{"formula": "amorphous Ir65Al24Y11 oxynitride with 30% N", "xc": "ML-r²SCAN+rVV10", "remark": "a learned potential made the glass", "energy of formation ΔEf [eV per atom]": -1.7}
{"formula": "amorphous Sb20Ga7Se73", "xc": "ML-r²SCAN+rVV10", "remark": "a learned potential made the glass", "energy of formation ΔEf [eV per atom]": -0.1}
{"formula": "amorphous C57Sn43 (2.694 g/cm3)", "xc": "ML-r²SCAN+rVV10", "remark": "a learned potential made the glass", "energy of formation ΔEf [eV per atom]": 0.4}
{"formula": "amorphous Al0.44La0.38B0.18O0.719N0.521", "xc": "ML-r²SCAN+rVV10", "remark": "a learned potential made the glass", "energy of formation ΔEf [eV per atom]": -2.5}